Surrogate-model predictions

Within surrogate HSE06, the vacancy–O complex (V_Hf–O_Hf) in monoclinic hafnia (remark: shallow levels aren't counted) is found to have a (3-/4-) CTL above the VBM of 2.32 eV.